Surrogate-model predictions

Crystal	Space group	System	Functional	Remark	Result
ZB GaAs	-	In_Ga-Ta_Ga associate	ML-DFT-HSE06	-	association energy (positive means attraction) for neutral defects 0.06 eV
HfZrO4	Pc	As migration by the interstitial mechanism, ordered ferroelectric, charge +3	surrogate DFT-r2SCAN	-	migration barrier 2.1 eV
Ge-I	-	B_Ge-F_i associate	estimated DFT-HSE06	shallow levels aren't counted	(0/2−) CTL above the VBM 0.58 eV
4H-SiC	P6_3mc, hexagonal	Mg_C-N_i associate	ML-predicted DFT-HSE06	shallow levels aren't counted	(0/−) CTL below the CBM 1.29 eV
orthorhombic HfO2	Pca2_1, orthorhombic	N_O-Cr_i associate	ML-DFT-HSE06	-	association energy (positive means attraction) for (N_O–Cr_i)⁻ formed from N_O⁻ + Cr_i⁰ 0.36 eV
2H-MoS2	P6_3/mmc, hexagonal	Ge_Mo-O_S associate	surrogate DFT-HSE06	-	association energy (positive means attraction) for (Ge_Mo–O_S)⁻ formed from Ge_Mo⁻ + O_S⁰ 0.17 eV
theta-Al2O3	-	Ca_Al-v_Al associate	ML-DFT-HSE06	-	association energy (positive means attraction) for (Ca_Al–v_Al)⁻ formed from Ca_Al⁻ + v_Al⁰ 0.88 eV
B4 ZnO	-	Al_Zn-Zr_Zn associate	ML-predicted DFT-HSE06	-	association energy (positive means attraction) for (Al_Zn–Zr_Zn)³⁺ formed from Al_Zn⁺ + Zr_Zn²⁺ -0.87 eV
fcc Rh	-	diffusion of interstitial He	ML-estimated DFT-r2SCAN	-	migration barrier 0.3 eV
quartz (SiO2)	P3_221, trigonal	Al_Si-Y_Si associate	ML-DFT-HSE06	-	association energy (positive means attraction) for (Al_Si–Y_Si)²⁺ formed from Al_Si⁺ + Y_Si⁺ 1.41 eV
A-type La2O3	-	defect pair of a Si atom occupying a La lattice site and a vanadium interstitial	ML-DFT-HSE06	shallow levels aren't counted	(−/2−) CTL above the VBM 4.78 eV
beta-Ga2O3	C2/m	Ti on Ga's site next to interstitial F	surrogate DFT-HSE06	-	association energy (positive means attraction) for (Ti_Ga–F_i)⁰ formed from Ti_Ga⁺ + F_i⁻ 0.86 eV